A fitted model's guesses for materials that may not exist (not calculations):

ML-r2SCAN gives amorphous Si42Y39La19 oxide (remark: a learned potential made the glass) a formation energy of -3.46 eV/atom.
ML-r2SCAN predicts that amorphous Ti54Si36Y10 oxide (remark: a learned potential made the glass) has a formation energy of -3.02 eV/atom.
ML-r2SCAN+D3 gives non-crystalline S₅₅Ge₁₉Se₁₇Ga₉ (remark: a learned potential made the glass) a formation energy of -0.29 eV/atom.
ML-r2SCAN+D3 predicts that non-crystalline Se₅₃As₂₇Ge₁₇Sb₃ (remark: a learned potential made the glass) has a formation energy of -0.08 eV/atom.
ML-r2SCAN predicts that non-crystalline Si₀.₄₃La₀.₃₄Y₀.₂₃O₁.₂₅N₀.₃₁ (remark: a learned potential made the glass) has a formation energy of -3.03 eV/atom.
ML-r2SCAN+D3 gives non-crystalline Se₇₅Sb₁₃S₁₂ (remark: a learned potential made the glass) a formation energy of 0.02 eV/atom.
ML-r2SCAN gives amorphous Y70Mg17V7Si6 oxide (remark: a learned potential made the glass) a formation energy of -3.38 eV/atom.
ML-r2SCAN+D3 gives non-crystalline Se₅₈Ge₂₄As₁₈ (remark: a learned potential made the glass) a formation energy of -0.11 eV/atom.